Calculated results with some random noise added

A Mn atom occupying a Ga lattice site adjacent to a Li atom occupying a Ga lattice site (Mn_Ga–Li_Ga) in gallium nitride (GaN) was studied in approximate HSE, where its pair binding energy for Li_Ga^0 + Mn_Ga^+ ⇌ (Li_Ga-Mn_Ga)^+ (energy cost of separating the pair) equals 1.15 eV. Within approximate HSE, Ca on Hf's site next to interstitial F in monoclinic HfO2 in P21/c (remark: Ca_Hf–F_i can rearrange into a lower defect; F_i can rearrange into a lower defect) is found to have a pair binding energy for Ca_Hf^2- + F_i^- ⇌ (Ca_Hf-F_i)^3- (energy cost of separating the pair) of 0.86 eV.